It is well established that the ML-estimated formation enthalpy of U0.2Ti2.8O6 is -3.32 eV/atom.